According to ML-r²SCAN+U, Mg2NiMo3Se3O17 (space group P-1) (at 300 K) has an isotopically pure lattice thermal conductivity of 3.1 W/(m K). According to ML-r²SCAN+rVV10, BL In₂Te₅ (SG #15) (remark: this method failed a lab check) has a work of separation of 0.28 J/m². According to ML-r²SCAN+rVV10, the Zn(101̄0)/single-layer BiOCl junction has a unrelaxed work of separation of 0.3 J/m². According to ML-TASK, NdGe₂PSeO₁₁ (space group P1̄) (remark: 4f levels left out) has a predicted band gap of 4.5 eV. At the ML-r²SCAN+rVV10 level, Nb₃Te(100) on top of δ-NbN(100) (remark: this method failed a lab check) shows a work of separation of 2.7 J/m². At the ML-r²SCAN+rVV10 with HSE06 band edges level, LiAlGe(110) deposited on Ba₂ZnO₃(010) shows a valence offset (film less substrate) of 2.1 eV. At the ML-r²SCAN+rVV10 with HSE06 band edges level, P63mc CuI(10-10) on F-43m InAs(110) shows a valence offset (film less substrate) of -0.1 eV. According to ML-r²SCAN+rVV10, Fe(110) on thortveitite-structured Y₂Si₂O₇(111) (remark: this method failed a lab check) has a work of separation of 1.3 J/m². At the ML-r²SCAN level, glassy Se₀.₆₅S₀.₂Ge₀.₁₅ (remark: a learned potential made the glass) shows a static dielectric constant of 7.0. At the ML-HSE06+SOC level, Si0.5625Ge0.34375Sn0.09375/Ge0.9375Sn0.0625 on Si0.5Ge0.5(001) (remark: this method failed a lab check) shows a hole barrier from the first layer into the second of -0.5 eV. According to ML-r²SCAN with HSE06's shift, glassy Y₀.₆₉In₀.₂₂La₀.₀₉Ox (remark: a learned potential made the glass; this method failed a lab check) has a predicted Tauc gap of 4.2 eV. According to ML-r²SCAN, the (001) surface plane of Ag₁₂PbMg₅Ge₆S₂₄ (space group C2) has a surface energy of 0.4 J/m2. According to ML-HSE06+SOC, the In₀.₀₆₂₅Al₀.₀₆₂₅Ga₀.₈₇₅P/GaAsP (P content 50%) interface grown on InAs(001) (remark: this method failed a lab check) has an electron barrier from the first layer into the second of 0.0 eV. At the ML-r²SCAN+rVV10 with HSE06 band edges level, Li(110) on orthorhombic perovskite-structured CaTiO₃(100) shows an electron barrier of -0.1 eV. At the ML-r²SCAN+rVV10 with HSE06 band edges level, Lu₂O₃(110) deposited on V₂O₅(001) shows a valence offset (film less substrate) of 1.7 eV. At the ML-r²SCAN+rVV10 level, the Ge_Ga + Ga_Ge antisite pair in BaGa₂GeTe₅ (space group Pm) (charge: 0) shows an energy to exchange two nearby atoms of 0.4 eV. According to ML-r²SCAN+U, Ba3SrTi3TeO8 (space group P-1) has a formation energy of -3.0 eV/atom. According to ML-r²SCAN, Ba₃Nb on top of HfSiO₄, with 7 O/nm² at the interface (remark: a learned potential made the glass) has a unrelaxed work of separation of 2.4 J/m². According to ML-r²SCAN on a learned potential's paths, Fe diffusing interstitially in FeP₃O₁₁ (space group P3̄) (ion charge: 1, path: the easiest) has a migration barrier of 1.5 eV. According to ML-r²SCAN+rVV10, Os(0001) on rutile-structured IrO₂(110) (remark: this method failed a lab check) has a work of separation of 2.8 J/m². According to ML-r²SCAN, Sc₈Al₂Sn (space group C2/m) has a phonon-limited resistivity at 300 K of 135 μΩ cm. According to ML-PBEsol, the (103) surface of MnHf2N4 (space group I4/mmm) has a surface energy of 1.7 J/m2. According to ML-HSE06+SOC, the ZnCdSe (Zn content 37.5%)/In₀.₃₇₅Al₀.₆₂₅As₀.₄₃₇₅Sb₀.₅₆₂₅ interface grown on InAs(001) (remark: this method failed a lab check) has an electron barrier from the first layer into the second of 0.7 eV. According to ML-r²SCAN+rVV10, Al and La on each other's sites in LaAlC (space group Cmcm) (charge: 0) has an energy to exchange two nearby atoms of 4.1 eV.